Estimated by a model fitted to DFT

4H-SiC (P6_3mc), v_{Si}-mediated Mn_{Si} diffusion, charge state +2
functional: estimated r2SCAN
migration barrier: 5.16 eV